Cd14SiTe16 (I-42m) | ML-r2SCAN+rVV10 | hole mass 0.7 m_e
BiCaMg<sub>4</sub>Sb<sub>3</sub>Sr (P3m1, trigonal) | ML-r2SCAN+rVV10 | predicted band gap 1.0 eV
C7H5ClO3 (P21/c), Cl migration by the interstitial mechanism, charge: 2, path: the easiest | ML-r2SCAN on a learned potential's paths | migration barrier 0.6 eV
Hf<sub>2</sub>La<sub>2</sub>O<sub>7</sub> (Fd-3m, cubic), Mg replacing La (MgLa) | ML-r2SCAN with HSE06 band edges (remark: further charges may be stable) | transition level above valence band (0/-1) 0.8 eV
a-B<sub>71</sub>Zr<sub>29</sub> | ML-r²SCAN (remark: a learned potential made the glass) | formation energy -0.5 eV/atom
B<sub>2</sub>Be<sub>2</sub>CuFKO<sub>6</sub> (P-31c, trigonal), at 300 K | ML-r²SCAN | isotopically pure lattice thermal conductivity 5 W/(m K)
BiMgNi<sub>4</sub> (F-43m, cubic) | ML-r²SCAN | plasma frequency 3.5 eV
C<sub>2</sub>Ga<sub>6</sub>N<sub>6</sub>SnTi (P3m1, trigonal) | ML-r2SCAN+rVV10 | bulk modulus 193 GPa
La10Mo (C2/m) | ML-r²SCAN | plasma frequency 2.4 eV
Mn3GeS (Pm-3m) | ML-r²SCAN | predicted band gap 0.0 eV
CuLa<sub>5</sub>Te<sub>4</sub> (I4/m, tetragonal) | ML-HSE06 | predicted band gap 0.0 eV
Ag<sub>6</sub>CoFrMn (Imma, orthorhombic) | ML-r2SCAN+U | energy of formation 0.1 eV per atom
tetragonal PdHg(111) on trigonal Pr<sub>2</sub>O<sub>2</sub>Se(0001) | ML-r2SCAN+rVV10 (remark: this method failed a lab check) | work of separation 0.9 J/m²
AlGaN (Al content 87.5%)/InGaN (In content 12.5%) heterojunction on a (0001) GaN substrate | ML-HSE06 + SOC (remark: this method failed a lab check) | hole barrier from the first layer into the second -0.6 eV
AlGaPd<sub>3</sub>Sn<sub>7</sub>Sr<sub>2</sub> (P1, triclinic) | ML-r²SCAN | bulk modulus 64 GPa
amorphous Sr35Si30Al25Ti10 oxynitride with 34% N | ML-r²SCAN (remark: a learned potential made the glass) | formation energy -2.5 eV/atom
Al<sub>3</sub>Cu on HfO<sub>2</sub> | ML-r²SCAN (remark: a learned potential made the glass) | unrelaxed work of separation 2.0 J/m²
cubic TmMg(110)/trigonal Er<sub>2</sub>O<sub>2</sub>Se(0001) stack | ML-r2SCAN+rVV10 with HSE06 band edges (remark: this method failed a lab check; 4f levels left out) | electron barrier 0.5 eV
AuSTl (Pbca, orthorhombic), (100) face | ML-r²SCAN | ionization potential 4.5 eV
amorphous MgO-doped SiO<sub>2</sub> (12 mol% MgO) | ML-r2SCAN with HSE06's shift (remark: a learned potential made the glass; this method failed a lab check) | predicted Tauc gap 7.1 eV
a-SiO<sub>2</sub>/a-HfO<sub>2</sub> (oxide layer: 75% C + 25% Al) | ML-r²SCAN (remark: a learned potential made the glass; this method failed a lab check; the HfO2 is largely crystalline) | threshold shift -0.36 V
body-centered cubic Na(110) on α-Li<sub>2</sub>O(111) | ML-r2SCAN+rVV10 (remark: this method failed a lab check) | work of separation 0.2 J/m²
BS (R-3m, rhombohedral) | ML-HSE06 | electronic permittivity 5.8
BiCdGaS<sub>4</sub> (Pnma, orthorhombic) | ML-r²SCAN | energy of formation -0.7 eV per atom